Output of a DFT surrogate (not simulated directly):

* GaAsSb (Sb content 87.5%)/In₀.₁₂₅Al₀.₄₃₇₅Ga₀.₄₃₇₅Sb heterostructure, coherently strained to (110)-oriented GaSb: ML-HSE06 + SOC (remark: this method failed a lab check) Ev(GaAs₀.₁₂₅Sb₀.₈₇₅) - Ev(In₀.₁₂₅Al₀.₄₃₇₅Ga₀.₄₃₇₅Sb) 0.09 eV
* Se₃₃In₂₅As₂₂Sb₂₀ glass: ML-r2SCAN+rVV10 (remark: a learned potential made the glass) per-atom formation energy -0.23 eV/atom
* (021) ZnSc₄Ge(AsO₄)₆ surface (Cm, no. 8): ML-r2SCAN meta-GGA ionization potential 7.65 eV
* Ta₂C in contact with Si(111), with N segregated at the interface: ML-r2SCAN with HSE06 band edges (remark: this method failed a lab check) φBn 0.42 eV
* TlGdW2O8 (C2/c), (100) surface, from the bulk band edges: ML-HSE06 hybrid DFT ionization potential 6.41 eV
* amorphous Ge32In18Te50: ML-r2SCAN meta-GGA (remark: a learned potential made the glass) DC dielectric constant 28.1
* Sc15Ni4Ag5Pd8 (Pbam): ML-r2SCAN meta-GGA bulk resistivity at room temperature 29.8 μΩ·cm
* P3̄m1 CaMg₂Sb₂(0001)/Fd3̄m Si(100) interface, fit 2: ML-r2SCAN+rVV10 with HSE06 band edges Ev(CaMg₂Sb₂) - Ev(Si) 0.09 eV
* Se₆₈Si₂₈Sb₄ glass: ML-HSE06 hybrid DFT (remark: a learned potential made the glass) estimated energy gap excluding band tails 2.80 eV
* Sr₀.₅Pb₀.₅SnO₃/Ba₀.₅Sr₀.₅ZrO₃ heterostructure, coherently strained to (001)-oriented KTaO₃: an ML model of a dielectric-dependent hybrid + SOC (remark: this method failed a lab check) Ec(Ba₀.₅Sr₀.₅ZrO₃) - Ec(Sr₀.₅Pb₀.₅SnO₃) 1.24 eV
* (221) Yb₂Au₂Si surface (P4/mbm, no. 127): ML-r2SCAN meta-GGA E_vac − EF 3.46 eV
* Pt(Ca) alloy at 800 K: ML-r2SCAN meta-GGA grain-boundary segregation free energy ΔG_seg -0.76 eV
* Si₀.₉₆La₀.₀₄O₁.₄₄N₀.₃₆ glass: ML-r2SCAN+rVV10 (remark: a learned potential made the glass) Young's modulus (Y) 96 GPa
* P4mm PbTiO₃(100)/Pm3̄m RbCaF₃(100) interface: ML-r2SCAN+rVV10 with HSE06 band edges Ev(PbTiO₃) - Ev(RbCaF₃) 3.82 eV
* CeSi2N (P4/nmm), (102) surface: ML-r2SCAN+rVV10 E_vac − EF 3.60 eV
* Cu₃SrIr₂O₉ (C2/c, no. 15): ML-r2SCAN meta-GGA formation energy -1.10 eV/atom
* (101) ZrAg surface (P4/nmm, no. 129): ML-r2SCAN meta-GGA surface energy σ 1.76 J/m2
* IrTi₄Mn (I4₁/amd, no. 141): ML-r2SCAN meta-GGA shear modulus of elasticity 62 GPa
* Y₃Ti₄Cu₁₀Ge₁₀ (Imm2, no. 44): ML-r2SCAN meta-GGA bulk elastic modulus 122 GPa
* AlHfF₆ (I4/mmm, no. 139): ML-r2SCAN+U formation energy -3.79 eV/atom
* Y6V6Ni4Sb7 (Pm-3), (111) surface: ML-RPBE ΔE_H (RPBE) -0.94 eV
* (013) ZrNiIr surface (Imma, no. 74): ML-r2SCAN+rVV10 E_vac − EF 4.23 eV
* Cd10Hg5Te4Se3S8 (P1): ML-r2SCAN+rVV10 bulk elastic modulus 51.0 GPa
* GaTiO4 (C2/m): ML-r2SCANh (remark: without LO-TO splitting) highest Γ-point phonon frequency 1037 1/cm
* ZnO-MgO-SnO₂-WO₃ glass (14 mol% MgO, 10 mol% SnO₂ and 8 mol% WO₃, balance ZnO): ML-r2SCAN+rVV10 (remark: a learned potential made the glass) density 5.74 g/cc
* Sr₃Cu₃(PO₄)₄ (P2₁/c, no. 14): ML-r2SCAN+U and HSE06 optical permittivity ε_opt 2.91
* CoPt9 (P-6m2): ML-r2SCAN meta-GGA estimated bandgap 0.00 eV
* (210) trirutile nickel tantalate surface, from the bulk band edges: ML-r2SCAN+U ionization potential 7.67 eV
* bilayer SiSe2: ML-r2SCAN+rVV10 (remark: this method failed a lab check) separation work 0.248 J/m2
* PrMg₃Te₄ (Pm3̄n, no. 223): ML-r2SCAN meta-GGA formation energy -0.99 eV/atom
* Mn₃P₂O₄I₄ (Cmce, no. 64): ML-r2SCAN+U+rVV10 and HSE06 optical permittivity ε_opt 3.70
* LaSe₂ (lanthanum diselenide) (P2₁/c, no. 14), nitrogen at the selenium position (N_Se): ML-r2SCAN+rVV10 with HSE06 band edges (remark: further charges may be stable) charge-state transition level (−1/0) referenced to the VBM 0.02 eV